## BaNiHg₃BiAu₂ [P2/m]
ML-r2SCAN+rVV10 results
width of hyperbolic range: 0.000 eV

## Ni7SbP2 [I4/mmm]
ML-r2SCAN meta-GGA results
width of hyperbolic range: 0.000 eV

## CaLaPd₄Sn₂ [P-6m2]
ML-r2SCAN meta-GGA results
width of hyperbolic range: 0.000 eV

## La₂Au₄RuCu [Amm2]
ML-r2SCAN meta-GGA results
width of hyperbolic range: 0.000 eV